The (0 0 1) surface of Ni-Pd-Zn compound NiPd$_{14}$Zn (#38) was studied in ML-r²SCAN, where its electron work function equals 4.89 eV.
Within ML-r²SCAN, the barium gallium copper selenide Ba$_{2}$GaCu$_{2}$Se$_{5}$ (#12) is found to have a predicted electronic band gap of 0.00 eV.